ML-DFT (r2SCAN) predicts that orthorhombic CoNiBa2N2 (space group #47) has a bulk modulus of 85 GPa.